Surrogate-model predictions

Compound  Symmetry  System  Functional  Remark  Result
4H-SiC  -  Te substituting for Si immediately neighbouring Fe occupying one Si site  estimated HSE06  -  binding energy (positive if they attract) (Fe_Si(-1) + Te_Si(+1) → Fe_Si–Te_Si(0)) 1.19 eV
wurtzite GaN  -  La substituting for Ga paired with Mg occupying one Ga site at nearest-neighbour distance  ML-estimated HSE06  shallow levels aren't counted  position of the 0/-1 level above the VBM 0.8 eV
cubic ZnSe  -  Cl on Se's site next to W on Zn's site  surrogate HSE06  shallow levels aren't counted  transition level above valence band (+2/+1) 1 eV
zinc-blende InP  -  Ti in place of one In atom next to a Cl_i interstitial  ML-HSE06  shallow levels aren't counted  +1/0 thermodynamic level below the CBM 0.8 eV
bixbyite Sc2O3  -  Fe_Sc-V_Sc complex  ML-predicted HSE06  -  binding energy with pair and constituents neutral 0.57 eV
zinc-blende GaAs  F-43m  complex of F at an As site and interstitial Cr  surrogate HSE06  shallow levels aren't counted  transition level above valence band (+1/0) 0.65 eV
quartz-type GeO2  -  S substituting for O beside Hf in place of one Ge atom  surrogate HSE06  -  charge-conserving binding energy for Hf_Ge(0) + S_O(+1) → Hf_Ge–S_O(+1) 0.2 eV
HfO2  Pca21  Re on Hf's site next to interstitial Fe  ML-estimated HSE06  shallow levels aren't counted  -4/-5 level, VBM-referenced 5.68 eV
α-Al2O3  R-3c  1NN complex of Li occupying one Al site with Ga on the Al sublattice  ML-predicted HSE06  -  stabilization energy of the pair in Ga_Al(0) + Li_Al(+1) → Ga_Al–Li_Al(+1) 0.05 eV
diamond cubic Si  Fd-3m  substitutional Al on the Si site immediately neighbouring an extra N atom between lattice sites  ML-estimated HSE06  -  binding energy with pair and constituents neutral 1.64 eV
beta-Ga2O3  C2/m  nearest-neighbor pair of a Te_O substitution and beryllium on the gallium site  ML-HSE06  shallow levels aren't counted  thermodynamic +3/+1 level above the valence band 1.41 eV
2H-WSe2  -  1NN complex of the P_W substitutional defect with an extra H atom between lattice sites  estimated HSE06  -  binding energy (positive if they attract) (Fermi level at the valence band's top) 0.61 eV
SiGe, ordered as zinc blende (the real alloy is random)  -  Au occupying one Ge site and one P atom in place of a host Si atom side by side  estimated HSE06  -  reaction energy gain for Au_Ge(-1) + P_Si(+1) → Au_Ge–P_Si(0) 0.87 eV
MgO  Fm-3m  Al_int [-1], rock-salt  estimated r2SCAN  -  migration barrier 1.22 eV
anatase TiO2  -  first-neighbour pair formed by Ti at an interstitial site and Ta at a site normally held by Ti  estimated HSE06  -  binding energy (positive if they attract) (Ta_Ti(+1) + Ti_i(+3) → Ta_Ti–Ti_i(+4)) -0.32 eV
β-Si3N4  -  complex of the Zn_Si substitutional defect and a single Ge atom replacing Si at nearest-neighbour separation  ML-estimated HSE06  -  E_B (neutral) 0.08 eV
alpha-quartz SiO2  -  vanadium interstitial adjacent to silicon-site magnesium  ML-estimated HSE06  -  association energy for neutral pair from neutral constituents (isolated defects minus complex) 7.41 eV
tetragonal SrTiO3  -  first-neighbour pair formed by substitutional Cu on the Ti site and W on the Sr sublattice  ML-predicted HSE06  -  complex binding energy for total charge +3 0.6 eV
cubic CaF2  -  substitutional carbon on the fluorine sublattice paired with gallium replacing a calcium atom  estimated HSE06  -  binding energy (positive if they attract) (C_F(-1) + Ga_Ca(+1) → C_F–Ga_Ca(0)) 2.71 eV
hafnon, HfSiO4  -  F on O's site next to Re on Si's site  ML-HSE06  shallow levels aren't counted  transition level above valence band (+2/+1) 3.74 eV
wurtzite AlN  P63mc  nearest-neighbor pair of a K atom at an interstitial site and substitutional Sb on the Al sublattice  ML-estimated HSE06  -  binding energy (positive if they attract) (Sb_Al(-2) + K_i(+1) + e⁻ → Sb_Al–K_i(-2)) 1.95 eV
rhombohedral LaAlO3  R-3c  defect pair of silicon substituting for lanthanum and the vanadium interstitial  estimated HSE06  -  binding energy of the complex for (Si_La–vanadium_i)[+4] from Si_La[+1] + vanadium_i[+3] (positive if bound) 1.23 eV
monoclinic ZrO2  -  Al on the Zr sublattice and one Cu atom in an interstitial position on neighbouring sites  ML-predicted HSE06  -  binding energy for E_F pinned at the host's own trapped hole's level 0.57 eV
InGaZnO4  P2/m  Al_Zn-S_O complex, an ordered alloy  ML-estimated HSE06  -  binding energy associated with Al_Zn(+1) + S_O(0) → Al_Zn–S_O(+1) -0.15 eV
Ir  Fm-3m  Re_Ir–V_Ir complex, fcc  ML-r2SCAN  -  hopping barrier for long-range diffusion 2.69 eV
bixbyite Y2O3  -  single O vacancy with La on the Y sublattice as its nearest neighbour  estimated HSE06  shallow levels aren't counted  position of the +1/0 level above the VBM 4.19 eV
wurtzite ZnO  P63mc  Sb_Zn-F_i pair  ML-predicted HSE06  -  charge-neutral pair binding energy 2.78 eV
diamond-cubic Ge  Fd-3m  complex of Cl on the Ge site and a Be_i interstitial  estimated HSE06  -  binding energy for Cl_Ge(+1) + Be_i(0) → Cl_Ge–Be_i(+1) 1.75 eV
bixbyite In2O3  -  N interstitial beside a Si_In substitution  surrogate HSE06  shallow levels aren't counted  +1/0 level relative to the VBM 1.89 eV